We used a machine-learned model to estimate what the named method would give for every value below; these are not calculations or measurements. Some random noise has been added.

Our ML-HSE06 estimate of the total complex binding energy (summed formation energies of the neutral constituents minus that of the neutral cluster) for the dopant-decorated vacancy BIn2V in Si is about 4.40 eV.
Entry for rutile-type RuO2(101) coated with Ru(0001), with 5.1e14 atoms/cm² of H at the boundary (remark: this method has passed no lab check, and failed one on pairs that react): ML-r2SCAN+rVV10 relaxed separation work = 2.6 J/m².
[ML-HSE06] The pair binding energy (neutral charge states, negative if unbound) for the W_i defect in the first coordination shell of the Te-on-P substitution in GaP (F-43m) is 0.12 eV.
Evaluating the association energy (energy released on pairing, with all species neutral) for P at a site normally held by Si with an interstitial Zr atom as its nearest neighbour in SiGe, ordered as zinc blende (the real alloy is random) with ML-HSE06 gives 1.0 eV.
Within ML-HSE06, the neutral-pair binding energy (positive when the pair is more stable than its separate neutral parts) for germanium containing the Hf_i defect and interstitial Mn as nearest neighbours comes to 2.34 eV.
Here the work of separation (relaxed, with the impurity staying on whichever surface gives the lower energy) for an interface holding 1.1e15 B atoms per square centimetre between Cd(0001) and TiO2-ended BaTiO3(001) (cubic perovskite structure) (remark: not checked against measurements) is given by ML-r2SCAN as 1.3 J/m².
Modelling Na at an interstitial site immediately neighbouring the Cl-on-Se substitution in ZnSe (F-43m) with ML-HSE06, one finds that the neutral-state binding energy is about 1.0 eV.
With the ML-r2SCAN functional, the relaxed work of separation for an overlayer of Pd(111) on HfO2(210) (polar orthorhombic hafnia structure) with Cr at 2.6 atoms per nm² at the buried interface (remark: not checked against measurements) works out to 1.1 J/m2.
